However they are worded, all statements below give machine-learned estimates of the named method's results, not calculations or measurements. Some random noise has been added.

We consider one Fe atom in an interstitial position sitting between the CaGe film and the germanium(001) surface (remark: an idealized interface), for which the ML-estimated DFT (r2SCAN) dopant segregation energy (positive if the dopant prefers the semiconductor interior to every interface site) is about -0.95 eV.
The short answer is that the ML-estimated hybrid DFT (HSE06) association energy for neutral defects (positive means attraction) for Fe on Ge's site next to Re on Ge's site in zinc-blende SiGe (F-43m, an ordered alloy) is about 0.7 eV.
The ML-estimated DFT (r2SCAN) film-substrate work of separation (including relaxation, with the impurity remaining on the surface where it is more stable) for an overlayer of vanadium(110) on lanthanum aluminate (11$\bar{2}$0) (rhombohedral perovskite type) with Mn at 4.9 atoms per nm² at the buried interface (remark: not checked against measurements) is about 1.50 J m-2.
For indium(101) in contact with pentatitanium trisilicide (10$\bar{1}$0) (Mn5Si3 type) across an interface containing 1.4e15 atoms/cm² of H (remark: this method has passed no lab check, and failed one on pairs that react), ML-estimated r2SCAN+rVV10 gives the relaxed work of separation (cost per unit area of detaching the film, with the impurity on the more favourable face) as about 0.78 J m-2.
